* SrPd2Sn (Fm-3m), (110) surface: ML-RPBE E_ads(O) from RPBE -0.06 eV
* amorphous 67.5CaO–32.5B2O3 (mol%): ML-r2SCAN+rVV10 (remark: a learned potential made the glass) energy of formation ΔEf -3.01 eV per atom
* Pb3ZrSn2O9 (I41, tetragonal), Ti_Zr defect: ML-r2SCAN with HSE06 band edges (remark: further charges may be stable) (0/+1) defect level above the top of the valence band 0.19 eV
* β-Al1.25In0.25Ga0.5O3/β-Ga1.75Al0.25O3 heterojunction, (010) orientation, at the in-plane lattice constant of β-AlIn0.5Ga0.5O3: an ML model of a dielectric-dependent hybrid with spin–orbit coupling (remark: this method failed a lab check) VBO (β-Al1.25In0.25Ga0.5O3 − β-Al0.25Ga1.75O3) -0.20 eV